The following values are all machine-learning estimates of the named functional's results, rather than calculations or measurements. Some random noise has been added.

In ML-predicted HSE06, the total binding energy associated with a vacancy decorated with one As and three Be on adjacent substitutional sites in germanium (remark: all defects neutral) is 3.44 eV.
The ML-predicted HSE06 prediction for the pair binding energy of Hf at a site normally held by Si and Cl occupying one Si site on neighbouring sites in silicon (remark: all defects neutral) is about 2.4 eV.
According to ML-predicted HSE06, the binding energy (drop in energy from two distant neutral defects to one neutral pair) for Bi on the Ge sublattice with the P_Ge substitutional defect as its nearest neighbour in Ge equals 0.2 eV.
The ML-predicted HSE06 result for the neutral binding energy (referenced to the two isolated neutral defects, positive if pairing is favoured) of a defect pair in Ge with O substituting for Ge next to a single Ta atom replacing Ge is about 2.7 eV.
For the stepwise interstitial binding energy of a dopant-vacancy complex of composition Ga4V in Si (Fd-3m) with H at an interstitial site attached (remark: all defects neutral), ML-predicted HSE06 yields 2.4 eV.
Method: ML-predicted HSE06; property: incremental binding energy (separate cluster and interstitial minus the combined complex, all neutral); structure: one Ti atom in an interstitial position trapped by a dopant-vacancy complex of composition N3V in germanium; value: about 4.0 eV.
Turning to the 1NN complex of substitutional Bi with interstitial H in Si, the ML-predicted HSE06 neutral complex binding energy amounts to about 0.22 eV.
Based on ML-predicted HSE06, the binding energy of the added interstitial for the Cu_i defect bound to the vacancy-dopant cluster Bi4V in silicon (remark: all defects neutral) is estimated at 0.80 eV.
In ML-predicted HSE06, the pairing energy (isolated neutral defects minus neutral pair, positive if bound) associated with one Cr atom in an interstitial position immediately neighbouring substitutional N in Ge (Fd-3m) is 3.2 eV.
